# ML estimates for known or invented materials (not first-principles results)

ML-r²SCAN gives CsTm(SeO3)Br2 (P21/c) (remark: 4f levels left out) a predicted band gap volume deformation potential of 1.00 eV.
ML-r²SCAN gives Mg3Cu4Si3Au2S12 (P-1) a predicted band gap volume deformation potential of 0.51 eV.
ML-r²SCAN+rVV10 predicts that Ba2AlAsTe5 (Cmc21) has a predicted band gap volume deformation potential of -0.31 eV.
ML-r²SCAN predicts that Ga$_{3}$Cd$_{3}$TeP$_{3}$S$_{2}$ (#60) has a predicted band gap volume deformation potential of -5.04 eV.
ML-r²SCAN+U gives Sr3FeSi2O8 (I-4) a predicted band gap volume deformation potential of 0.32 eV.
ML-r²SCAN gives the strontium mercury indium oxide SrHgIn$_{4}$O$_{8}$ (#160) a predicted band gap volume deformation potential of -2.26 eV.
ML-r²SCAN predicts that Ca$_{2}$SN$_{2}$F$_{2}$ (#164) has a predicted band gap volume deformation potential of -0.60 eV.
ML-r²SCAN+U predicts that Cr$_{7}$TiZr$_{8}$Ge$_{8}$O$_{48}$ (#2) has a predicted band gap volume deformation potential of -1.41 eV.
ML-r²SCAN+U predicts that the manganese chromium cobalt oxide MnCrCoO$_{6}$ (#15) has a predicted band gap volume deformation potential of -0.21 eV.
ML-r²SCAN+rVV10 gives the silver thallium tantalum selenide AgTl$_{2}$TaSe$_{4}$ (#111) a predicted band gap volume deformation potential of 2.10 eV.
ML-r²SCAN+rVV10 predicts that CH$_{3}$FeNa$_{3}$S$_{7}$P$_{2}$ (#11) has a predicted band gap volume deformation potential of 0.40 eV.
ML-r²SCAN+rVV10 gives CuC$_{3}$N$_{3}$H$_{4}$Br (#2) a predicted band gap volume deformation potential of -0.30 eV.
ML-r²SCAN+U predicts that the tungsten tin iridium oxide WSnIrO$_{6}$ (#102) has a predicted band gap volume deformation potential of 0.20 eV.
ML-r²SCAN predicts that Tl8CdHgTe2O12 (P-1, #2) has a predicted band gap volume deformation potential of 2.03 eV.
ML-r²SCAN+rVV10 gives MgGa2S4 (I-4) a predicted band gap volume deformation potential of -3.55 eV.
ML-r²SCAN gives CoCsC$_{4}$O$_{4}$ (#15) a predicted band gap volume deformation potential of 0.16 eV.
ML-r²SCAN+rVV10 predicts that the lanthanum aluminum telluride LaAlTe$_{3}$ (#12) has a predicted band gap volume deformation potential of 2.11 eV.
ML-r²SCAN predicts that the lithium magnesium zirconium fluoride LiMgZr$_{2}$F$_{11}$ (#2) has a predicted band gap volume deformation potential of -1.53 eV.
ML-r²SCAN+U gives SnVF8 (Pmna) a predicted band gap volume deformation potential of 0.20 eV.
ML-r²SCAN gives Ga$_{2}$TaMgBaN$_{5}$ (#11) a predicted band gap volume deformation potential of -1.45 eV.
ML-r²SCAN gives Ba2P2O7 (C2/m) a predicted band gap volume deformation potential of -3.51 eV.
ML-r²SCAN predicts that the barium chromium platinum fluoride Ba$_{5}$Cr$_{2}$PtF$_{22}$ (#81) has a predicted band gap volume deformation potential of 0.25 eV.
ML-r²SCAN+rVV10 gives Si$_{32}$H$_{28}$F$_{6}$N$_{8}$O$_{4}$Mg (#2) a predicted band gap volume deformation potential of 1.64 eV.
ML-r²SCAN predicts that Ba3BiIr2N9 (C2/c, #15) has a predicted band gap volume deformation potential of 0.42 eV.
ML-r²SCAN+rVV10 gives PtS2F (C2/m) a predicted band gap volume deformation potential of 2.46 eV.
ML-r²SCAN+U predicts that VS$_{2}$O$_{7}$ (#15) has a predicted band gap volume deformation potential of 1.09 eV.
ML-r²SCAN+rVV10 gives Pb18H18AuN6NaO2S6 (P-1, #2) a predicted band gap volume deformation potential of 1.78 eV.
ML-r²SCAN predicts that the gold hafnium fluoride Au$_{2}$HfF$_{8}$ (#164) has a predicted band gap volume deformation potential of -0.10 eV.
ML-r²SCAN gives Sr3CuGeO6 (C2/c) a predicted band gap volume deformation potential of 0.13 eV.
ML-r²SCAN+U gives CoMoF5 (I-4) a predicted band gap volume deformation potential of 0.33 eV.
ML-r²SCAN+rVV10 predicts that C$_{2}$H$_{3}$TlS$_{3}$ (#14) has a predicted band gap volume deformation potential of 1.32 eV.
ML-r²SCAN+rVV10 predicts that the yttrium bromide YBr$_{3}$ (#148) has a predicted band gap volume deformation potential of 3.74 eV.